Machine-learning estimates, not calculations

Crystal	Theory	Remark	Work of separation [J/m²]
tetragonal Pd4S(110) on top of monoclinic CoGe(001)	ML-predicted r2SCAN+rVV10	-	3.4
Sr(111)–V-terminated A15-structured V3Si(111) interface	ML-predicted r2SCAN+rVV10	this method has passed no lab check, and failed one on pairs that react	1.7
Nb(110)–MnP-structured PdSi(011) interface	ML-predicted r2SCAN+rVV10	this method has passed no lab check, and failed one on pairs that react	3.6
trigonal Sb2Te(0001) on top of hexagonal Ru(10-10)	ML-predicted r2SCAN+rVV10	-	2.4
orthorhombic Pd7Se4(010) on top of orthorhombic BaI2(100)	ML-predicted r2SCAN+rVV10	this method failed a lab check: work of separation	0.7
rhombohedral Ti2O3(0001) on top of cubic PbSe(111)	ML-predicted r2SCAN+rVV10	this method failed a lab check: work of separation	1.4
P-6m2 NbN(10-10) on P6/mmm HfB2(10-11)	ML-predicted r2SCAN+rVV10	-	3
Pm-3m ThTe(110) on P42/n Zr3Si(100)	ML-predicted r2SCAN+rVV10	-	2.4
Pm-3n W(110) on R-3m PdCoO2(01-12)	ML-predicted r2SCAN+rVV10	-	3.6
anti-ThCr2Si2-type Gd2BiO2(101) on top of InSe(0001) (P-6m2)	ML-predicted r2SCAN+rVV10	this method failed a lab check: work of separation	0.6
P-62m TaN(10-11) on Fd-3m ZrMo2(100)	ML-predicted r2SCAN+rVV10	-	4.2
hexagonal C(0001) on top of CsCl-type TmTl(111)	ML-predicted r2SCAN+rVV10	-	1.1
hexagonal Nb5N6(10-10) on top of fcc Ag(111)	ML-predicted r2SCAN+rVV10	-	2.3
hexagonal SrAg5(0001) on top of trigonal GaPO4(0001)	ML-predicted r2SCAN+rVV10	this method failed a lab check: work of separation	2.3
rutile IrO2(100) on top of orthorhombic YFeO3(100)	ML-predicted r2SCAN+rVV10	this method failed a lab check: work of separation	3.1
tetragonal Bi2O2Te(101) on top of cubic NaF(100)	ML-predicted r2SCAN+rVV10	-	0.3